Surrogate-model predictions

Pm-3m HoTl(100) on C2/m TaSb2(10-1); ML-estimated r2SCAN+rVV10; interfacial work of separation: 2.43 J/m^2
L12 VRh$_{3}$(110)/hexagonal YB$_{2}$(10$\bar{1}$1); ML-estimated r2SCAN+rVV10; interfacial work of separation: 4.11 J/m^2
film of Fe(110) on V-terminated V$_{3}$Si(111); ML-estimated r2SCAN+rVV10 (remark: this method has passed no lab check, and failed one on pairs that react); interfacial work of separation: 4.95 J/m^2
cubic ScAl$_{3}$(100)/monoclinic CuNbO$_{3}$(110); ML-estimated r2SCAN+rVV10 (remark: this method failed a lab check: work of separation); interfacial work of separation: 1.94 J/m^2
P-6m2 MoP(10-11) on C2/m HgCdO2(100); ML-estimated r2SCAN+rVV10 (remark: this method failed a lab check: work of separation); interfacial work of separation: 2.09 J/m^2
CsCl-type ErMg(110)/rhombohedral Ti$_{5}$Al$_{2}$C$_{3}$(0001); ML-estimated r2SCAN+rVV10; interfacial work of separation: 2.97 J/m^2
tetragonal Ca$_{4}$As$_{2}$O(101)/cubic BP(110); ML-estimated r2SCAN+rVV10; interfacial work of separation: 0.99 J/m^2
tetragonal FeNi(001)/tetragonal Hf$_{2}$Si(001); ML-estimated r2SCAN+rVV10; interfacial work of separation: 3.56 J/m^2
P6/mmm TaB2(0001) on Pm-3m HoMg(110); ML-estimated r2SCAN+rVV10; interfacial work of separation: 3.82 J/m^2
cubic ScN(100)/orthorhombic BaAu$_{2}$P$_{4}$(001); ML-estimated r2SCAN+rVV10; interfacial work of separation: 1 J/m^2
tetragonal MoO$_{2}$(101)/C49 ZrSi$_{2}$(001); ML-estimated r2SCAN+rVV10; interfacial work of separation: 2.35 J/m^2
cubic Mo$_{3}$Ga(110)/rhombohedral SrCN$_{2}$(01$\bar{1}$2); ML-estimated r2SCAN+rVV10 (remark: this method failed a lab check: work of separation); interfacial work of separation: 1.72 J/m^2